Estimates from a network trained on simulations for known or invented materials

| Crystal | Theory | Remark | Predicted optical band gap Eg from the Tauc plot [eV] |
|---|---|---|---|
| Si0.62Y0.23In0.15O1.81 glass | ML-r2SCAN with HSE06's shift | a learned potential made the glass; this method failed a lab check | 5.20 |
| amorphous Sb42S21P37 | ML-r2SCAN with HSE06's shift | a learned potential made the glass; this method failed a lab check | 0.53 |
| S68Se32 glass | ML-r2SCAN with HSE06's shift | a learned potential made the glass; this method failed a lab check | 2.07 |
| Se47Y53 glass | ML-r2SCAN with HSE06's shift | a learned potential made the glass; this method failed a lab check | 2.66 |
| Si0.68Na0.2Al0.12O1.64 glass | ML-r2SCAN with HSE06's shift | a learned potential made the glass; this method failed a lab check | 6.55 |
| Ta0.58Nb0.22Bi0.2O2.3 glass | ML-r2SCAN with HSE06's shift | a learned potential made the glass; this method failed a lab check | 4.22 |
| Ga0.91Ca0.09O1.455 glass | ML-r2SCAN with HSE06's shift | a learned potential made the glass; this method failed a lab check | 3.43 |
| amorphous P40Ga27Ge17Zn16 oxide | ML-r2SCAN with HSE06's shift | a learned potential made the glass; this method failed a lab check | 4.95 |
| amorphous P87Ga13 oxide | ML-r2SCAN with HSE06's shift | a learned potential made the glass; this method failed a lab check | 6.81 |
| Ge24Si11Te65 glass | ML-r2SCAN with HSE06's shift | a learned potential made the glass; this method failed a lab check | 0.64 |
| amorphous Sb28Ga19Se25Te28 | ML-r2SCAN with HSE06's shift | a learned potential made the glass; this method failed a lab check | 0.89 |
| Zr0.46Si0.28Y0.26O1.87 glass | ML-r2SCAN with HSE06's shift | a learned potential made the glass; this method failed a lab check | 5.44 |